monoclinic Ca2ZnAg2Te5 [C2/m] by ML-DFT-r2SCAN -> estimated band-gap energy 0.0 eV